junction between Sr$_{0.5}$Pb$_{0.5}$Zr$_{0.75}$Hf$_{0.25}$O$_3$ and KNbO$_3$, (001) orientation, at the in-plane lattice constant of PrScO$_3$ | an ML model of a dielectric-dependent hybrid with spin–orbit coupling (remark: this method failed a lab check) | E$_v$(first layer) - E$_v$(second layer): 0.75 eV
junction between La$_x$Bi$_{1-x}$ScO$_3$ (x = 0.5) and CaHfO$_3$, (001) orientation, at the in-plane lattice constant of K$_{0.5}$Ag$_{0.5}$NbO$_3$ | an ML model of a dielectric-dependent hybrid with spin–orbit coupling (remark: this method failed a lab check) | E$_v$(first layer) - E$_v$(second layer): 1.24 eV
junction between β-(In$_x$Ga$_{1-x}$)$_2$O$_3$ (x = 0.25) and β-AlIn$_x$Ga$_{1-x}$Te$_3$ (x = 0.5), (010) orientation, at the in-plane lattice constant of β-Ga$_2$O$_3$ | an ML model of a dielectric-dependent hybrid with spin–orbit coupling (remark: this method failed a lab check) | E$_v$(first layer) - E$_v$(second layer): -0.65 eV
junction between β-(In$_x$Ga$_{1-x}$)$_2$O$_3$ (x = 0.125) and β-(In$_x$Ga$_{1-x}$)$_2$O$_3$ (x = 0.25), ($\bar{2}$01) orientation, at the in-plane lattice constant of β-Ga$_2$O$_3$ | an ML model of a dielectric-dependent hybrid with spin–orbit coupling (remark: this method failed a lab check) | E$_v$(first layer) - E$_v$(second layer): -0.19 eV
Sr0.5Pb0.5TiO3/PbTiO3 on Ba0.5Pb0.5Hf0.5Ti0.5O3(001) | an ML model of a dielectric-dependent hybrid with spin–orbit coupling (remark: this method failed a lab check) | E$_v$(first layer) - E$_v$(second layer): -0.15 eV
β-Ga2O3/β-Al0.25In0.5Ga1.25O3 on β-AlGaO3(001) | an ML model of a dielectric-dependent hybrid with spin–orbit coupling (remark: this method failed a lab check) | E$_v$(first layer) - E$_v$(second layer): -0.28 eV
junction between K$_x$Ag$_{1-x}$NbO$_3$ (x = 0.5) and KTaO$_3$, (001) orientation, at the in-plane lattice constant of YLuO$_3$ | an ML model of a dielectric-dependent hybrid with spin–orbit coupling (remark: this method failed a lab check) | E$_v$(first layer) - E$_v$(second layer): 0.38 eV
PbHfO3/BiGa0.5Lu0.5O3 on Sr0.5Pb0.5ZrO3(001) | an ML model of a dielectric-dependent hybrid with spin–orbit coupling (remark: this method failed a lab check) | E$_v$(first layer) - E$_v$(second layer): 0.01 eV
junction between YLuO$_3$ and KNbO$_3$, (001) orientation, at the in-plane lattice constant of SrHfO$_3$ | an ML model of a dielectric-dependent hybrid with spin–orbit coupling (remark: this method failed a lab check) | E$_v$(first layer) - E$_v$(second layer): 0.01 eV
PbHfO3/KTaO3 on LaAl0.5Y0.5O3(001) | an ML model of a dielectric-dependent hybrid with spin–orbit coupling (remark: this method failed a lab check) | E$_v$(first layer) - E$_v$(second layer): 0.92 eV
junction between PbHfO$_3$ and KNb$_x$Sb$_{1-x}$O$_3$ (x = 0.25), (001) orientation, at the in-plane lattice constant of AgNbO$_3$ | an ML model of a dielectric-dependent hybrid with spin–orbit coupling (remark: this method failed a lab check) | E$_v$(first layer) - E$_v$(second layer): 1.42 eV
junction between β-(Al$_x$In$_{1-x}$)$_2$O$_3$ (x = 0.75) and β-Al$_{0.5}$In$_{0.25}$Ga$_{1.25}$O$_3$, (010) orientation, at the in-plane lattice constant of β-Ga$_2$O$_3$ | an ML model of a dielectric-dependent hybrid with spin–orbit coupling (remark: this method failed a lab check) | E$_v$(first layer) - E$_v$(second layer): -0.33 eV
junction between PbHf$_x$Sn$_{1-x}$O$_3$ (x = 0.75) and NaNb$_x$Sb$_{1-x}$O$_3$ (x = 0.5), (001) orientation, at the in-plane lattice constant of KTaO$_3$ | an ML model of a dielectric-dependent hybrid with spin–orbit coupling (remark: this method failed a lab check) | E$_v$(first layer) - E$_v$(second layer): 1.02 eV
junction between KNbO$_3$ and SrHfO$_3$, (001) orientation, at the in-plane lattice constant of SrHf$_{0.25}$Ti$_{0.75}$O$_3$ | an ML model of a dielectric-dependent hybrid with spin–orbit coupling (remark: this method failed a lab check) | E$_v$(first layer) - E$_v$(second layer): 0.38 eV
junction between LaScO$_3$ and BaZr$_x$Sn$_{1-x}$O$_3$ (x = 0.5), (001) orientation, at the in-plane lattice constant of SrZrO$_3$ | an ML model of a dielectric-dependent hybrid with spin–orbit coupling (remark: this method failed a lab check) | E$_v$(first layer) - E$_v$(second layer): 0.50 eV
junction between KNb$_x$Sb$_{1-x}$O$_3$ (x = 0.25) and SrZr$_x$Sn$_{1-x}$O$_3$ (x = 0.5), (001) orientation, at the in-plane lattice constant of BaSnO$_3$ | an ML model of a dielectric-dependent hybrid with spin–orbit coupling (remark: this method failed a lab check) | E$_v$(first layer) - E$_v$(second layer): 0.36 eV
junction between β-Al$_{0.5}$In$_{0.25}$Ga$_{1.25}$O$_3$ and β-AlIn$_x$Ga$_{1-x}$O$_3$ (x = 0.5), (001) orientation, at the in-plane lattice constant of β-Al$_{0.5}$Ga$_{1.5}$O$_3$ | an ML model of a dielectric-dependent hybrid with spin–orbit coupling (remark: this method failed a lab check) | E$_v$(first layer) - E$_v$(second layer): 0.00 eV
junction between β-Al$_{1.25}$In$_{0.5}$Ga$_{0.25}$O$_3$ and β-(Al$_x$Ga$_{1-x}$)$_2$O$_3$ (x = 0.375), ($\bar{2}$01) orientation, at the in-plane lattice constant of β-Al$_{0.75}$Ga$_{1.25}$O$_3$ | an ML model of a dielectric-dependent hybrid with spin–orbit coupling (remark: this method failed a lab check) | E$_v$(first layer) - E$_v$(second layer): 0.31 eV
junction between β-Al$_{1.5}$In$_{0.25}$Ga$_{0.25}$O$_3$ and β-(Al$_x$Ga$_{1-x}$)$_2$O$_3$ (x = 0.625), ($\bar{2}$01) orientation, at the in-plane lattice constant of β-Al$_{1.5}$Ga$_{0.5}$O$_3$ | an ML model of a dielectric-dependent hybrid with spin–orbit coupling (remark: this method failed a lab check) | E$_v$(first layer) - E$_v$(second layer): 0.21 eV
junction between PbZr$_x$Ti$_{1-x}$O$_3$ (x = 0.5) and SrZrO$_3$, (001) orientation, at the in-plane lattice constant of CaTiO$_3$ | an ML model of a dielectric-dependent hybrid with spin–orbit coupling (remark: this method failed a lab check) | E$_v$(first layer) - E$_v$(second layer): 1.49 eV
β-Ga2O3/β-Al0.25In0.5Ga1.25O3 on β-Al0.75Ga1.25O3(010) | an ML model of a dielectric-dependent hybrid with spin–orbit coupling (remark: this method failed a lab check) | E$_v$(first layer) - E$_v$(second layer): -0.21 eV
junction between PbZr$_x$Ti$_{1-x}$O$_3$ (x = 0.25) and BaZrO$_3$, (001) orientation, at the in-plane lattice constant of KNbO$_3$ | an ML model of a dielectric-dependent hybrid with spin–orbit coupling (remark: this method failed a lab check) | E$_v$(first layer) - E$_v$(second layer): 1.24 eV
junction between β-AlGaO$_3$ and β-(In$_x$Ga$_{1-x}$)$_2$O$_3$ (x = 0.125), (010) orientation, at the in-plane lattice constant of β-Al$_{0.5}$In$_{0.5}$GaO$_3$ | an ML model of a dielectric-dependent hybrid with spin–orbit coupling (remark: this method failed a lab check) | E$_v$(first layer) - E$_v$(second layer): 0.04 eV
junction between β-Al$_x$In$_{1-x}$GaO$_3$ (x = 0.5) and β-(In$_x$Ga$_{1-x}$)$_2$O$_3$ (x = 0.125), (010) orientation, at the in-plane lattice constant of β-AlGaO$_3$ | an ML model of a dielectric-dependent hybrid with spin–orbit coupling (remark: this method failed a lab check) | E$_v$(first layer) - E$_v$(second layer): 0.28 eV
PbTiO3/KSbO3 on LaScO3(001) | an ML model of a dielectric-dependent hybrid with spin–orbit coupling (remark: this method failed a lab check) | E$_v$(first layer) - E$_v$(second layer): 1.26 eV
junction between SrGeO$_3$ and Ba$_{0.5}$Pb$_{0.5}$Hf$_{0.75}$Ge$_{0.25}$O$_3$, (001) orientation, at the in-plane lattice constant of LaScO$_3$ | an ML model of a dielectric-dependent hybrid with spin–orbit coupling (remark: this method failed a lab check) | E$_v$(first layer) - E$_v$(second layer): -0.27 eV
junction between K$_x$Na$_{1-x}$TaO$_3$ (x = 0.5) and Ba$_{0.5}$Sr$_{0.5}$Ti$_{0.25}$Ge$_{0.75}$O$_3$, (001) orientation, at the in-plane lattice constant of NaTaO$_3$ | an ML model of a dielectric-dependent hybrid with spin–orbit coupling (remark: this method failed a lab check) | E$_v$(first layer) - E$_v$(second layer): -0.48 eV
junction between β-Ga$_2$O$_3$ and β-AlY$_x$Ga$_{1-x}$O$_3$ (x = 0.5), (010) orientation, at the in-plane lattice constant of β-AlIn$_{0.25}$Ga$_{0.75}$O$_3$ | an ML model of a dielectric-dependent hybrid with spin–orbit coupling (remark: this method failed a lab check) | E$_v$(first layer) - E$_v$(second layer): 0.07 eV
Ca0.5Pb0.5SnO3/PbTiO3 on SrSnO3(001) | an ML model of a dielectric-dependent hybrid with spin–orbit coupling (remark: this method failed a lab check) | E$_v$(first layer) - E$_v$(second layer): -0.45 eV
Ca0.5Pb0.5HfO3/PbZrO3 on LSAT(001) | an ML model of a dielectric-dependent hybrid with spin–orbit coupling (remark: this method failed a lab check) | E$_v$(first layer) - E$_v$(second layer): 0.29 eV
junction between PbZr$_x$Sn$_{1-x}$O$_3$ (x = 0.5) and BaZrO$_3$, (001) orientation, at the in-plane lattice constant of Ba$_{0.5}$Pb$_{0.5}$Sn$_{0.5}$Ti$_{0.5}$O$_3$ | an ML model of a dielectric-dependent hybrid with spin–orbit coupling (remark: this method failed a lab check) | E$_v$(first layer) - E$_v$(second layer): 0.96 eV
β-Al0.75In0.25GaO3/β-Al0.75Ga1.25O3 on β-Al1.5In0.25Ga0.25O3(010) | an ML model of a dielectric-dependent hybrid with spin–orbit coupling (remark: this method failed a lab check) | E$_v$(first layer) - E$_v$(second layer): 0.03 eV